Machine-learning estimates, not calculations

formula; theory; ideal work of separation [J/m2]
cubic Rb2Se(111)/cubic Ca3BiN(110); ML-predicted r2SCAN+rVV10; 0.51